Within ML-r2SCAN with HSE06 band edges, the V2C/GaSb (100) metal-semiconductor junction (remark: this method failed a lab check) is found to have an n-type Schottky barrier of 0.41 eV.
The (102) surface of La2MoO6 [I-42m] (from the bulk band edges) was studied in ML-HSE06, where its ionisation energy equals 7.32 eV.
Within ML-r2SCAN+rVV10, MgSb2O6 (100) (P4_2/mnm) on a ThCl4 (100) (I4_1/amd) substrate (remark: this method failed a lab check) is found to have a W_sep of 0.90 J m⁻².
Within ML-r2SCAN+rVV10 with HSE06 band edges, aluminum at the indium position (Al_{In}) in In3AsSe6 [P-1] (at the chemical potential limit most favorable to the defect) (remark: further charges may be stable) is found to have a formation energy (E_F = E_g/2) of 0.04 eV.
Tin at the boron position (Sn_{B}) in BP [P6_3mc] was studied in ML-r2SCAN with HSE06 band edges (remark: further charges may be stable), where its E(−1/0) - E_VBM equals 1.78 eV.
Within ML-r²SCAN, amorphous Si69Y23Sr8 oxide (remark: a learned potential made the glass) is found to have a predicted E_g including tail states of 4.67 eV.
Within ML-r2SCAN+rVV10, NaPbAuS2 [P2/c] is found to have a predicted electronic band gap of 1.28 eV.
Within ML-r2SCAN+rVV10, Fm-3m Pt(110) on R-3m As(0001) (remark: this method failed a lab check) is found to have a W_sep of 2.73 J m⁻².
Yb on α-Ga2O3(0001) was studied in ML-r²SCAN, where its interfacial energy equals -6.57 J m⁻².
Within ML-r²SCAN, the (102) facet of Zr8BC3N4 [Fmmm] is found to have a work function Φ of 2.77 eV.
the InxAl1−xSb (x = 0.375)/GaSb heterojunction, strained to InP (001) was studied in ML-HSE06 + SOC (remark: this method failed a lab check), where its conduction band lineup (GaSb measured from In0.375Al0.625Sb) equals 0.05 eV.
ScMoO3 [R-3] was studied in ML-r2SCAN+U, where its B_0 equals 195 GPa.
amorphous Ge16Sb15Se69 was studied in an ML model of a learned potential, where its dens. equals 4.46 g cm⁻³.
RbBaYTeO6 [P-1] was studied in ML-r2SCAN+rVV10, where its formation enthalpy equals -2.57 eV per atom.
The (10-14) facet of TiBaF6 [R-3] (from the bulk band edges) was studied in ML-HSE06, where its ionisation energy equals 10.76 eV.
Within ML-r2SCAN+U, VY2ZnO6 [P1] is found to have a B_0 of 149 GPa.
the BiAlxY1−xO3 (x = 0.75)/BaHfxGe1−xO3 (x = 0.75) heterojunction, strained to SrHf0.25Ti0.75O3 (001) was studied in an ML model of a dielectric-dependent hybrid + SOC (remark: this method failed a lab check), where its conduction band lineup (BaHf0.75Ge0.25O3 measured from BiAl0.75Y0.25O3) equals 1.97 eV.
the Sc2C (0001) (P-3m1)/PbS (110) (Fm-3m) interface was studied in ML-r2SCAN+rVV10 with HSE06 band edges (remark: this method failed a lab check), where its n-type Schottky barrier equals -0.19 eV.
Within ML-r2SCAN with HSE06 band edges, indium at the cadmium position (In_{Cd}) in AlCd2CuSe4 [I-42m] (at the chemical potential limit most favorable to the defect) (remark: further charges may be stable) is found to have a formation energy (E_F = E_g/2) of 0.06 eV.
amorphous 32.5Ga2O3·39.7MgO·15.9SiO2·11.9SnO2 was studied in ML-r2SCAN+rVV10 (remark: a learned potential made the glass), where its energy of formation equals -2.36 eV per atom.
Within ML-r2SCAN+U, the (011) facet of MoBa2F7 [P1] is found to have an ionisation energy of 5.17 eV.
Within ML-HSE06, Cu on Ga's site in Ga2GeS4 [Pnma] (remark: further charges may be stable) is found to have an E(0/+1) - E_VBM of 0.01 eV.
Within ML-r²SCAN, AuPd6La [P4/mmm] is found to have a B_0 of 141 GPa.
Zn on In's site in LiInSe2 [P-4m2] (in the growth that favours it most) was studied in ML-r2SCAN with HSE06 band edges (remark: further charges may be stable), where its formation energy (E_F = E_g/2) equals 0.47 eV.